Formula, Symmetry, Theory, Electron polaron binding energy [meV]
orthorhombic La4N2Po3, Pnma, ML-r2SCAN+rVV10 and r2SCAN, 38